RaDyFe4O7 (P1)
functional: ML-r²SCAN+U and HSE06
static permittivity: 18

orthorhombic Sc₃BO₆ (Cmc2₁, No. 36), (0 2 1) facet
functional: ML-r²SCAN
surface energy: 1.2 J/m2

P63/mmc GaSe(0001) on Fm-3m Ca(111)
functional: ML-r²SCAN+rVV10
remark: this method failed a lab check
work of separation: 1.2 J/m²

PaS3 (P21/m), neutral S vacancy, S-rich
functional: ML-r²SCAN+rVV10
defect formation energy: 0.8 eV

rhombohedral ZrNb₃O₆ (R-3, No. 148)
functional: ML-r²SCAN
static permittivity: 14

Sr3CaGe2O8 (R3), neutral Ge vacancy, Ge-rich
functional: ML-r²SCAN
defect formation energy: 8.5 eV

a-NbZrYOx (Nb:Zr:Y = 47:32:21)
functional: ML-r²SCAN with HSE06's shift
remark: a learned potential made the glass; this method failed a lab check
predicted Tauc gap: 4.4 eV

rhombohedral TiPt₂C₂ (R-3m, No. 166)
functional: ML-r²SCAN, quasi-harmonic to first order
mean linear thermal expansion at 300 K by r2SCAN: 9 10⁻⁶/K

tetragonal Rb₂PbCl₄ (I4/mmm, No. 139)
functional: ML-r²SCAN
energy of formation: -1.9 eV/atom

CsAlTaMn2N5 (P3m1)
functional: ML-r²SCAN+rVV10
predicted band gap: 0.0 eV

cubic Pt₂HfZn (Fm-3m, No. 225)
functional: ML-r²SCAN+rVV10
shear modulus: 26 GPa

Xe(100) (Fm-3m)/Sb₂Se₃(100) (Pnma) heterojunction
functional: ML-r²SCAN+rVV10 with HSE06 band edges
valence offset (film less substrate): -2.7 eV